Estimates, from a fitted model

Columns: ML-estimated ion-clamped dielectric constant; ML-estimated room-temperature thermal conductivity [W/m·K]; ML-estimated polycrystalline shear modulus [GPa]; ML-estimated enthalpy of formation [eV/atom]; ML-estimated Debye temperature Θ_D [K]
Mg2As6Se11, 11 1.28 16.2 -0.41 200
NaRb2Te2F11, 2.2 0.69 10.5 -2.5 200
Si0.15Ge0.85, 15 14.3 54 -0.03 390
Cr7CaO12, 5.6 5.6 109 -2.5 670
Cr2Cu0.87Fe0.13S4, 11 2.40 37.1 -0.79 350
CeFe4Si12, 24 7.5 111 -0.41 660
Hg0.15Be0.85Te, 7.5 4.97 32.0 -0.40 260
Bi2MgEu6SrO14, 4.7 2.13 53 -2.9 340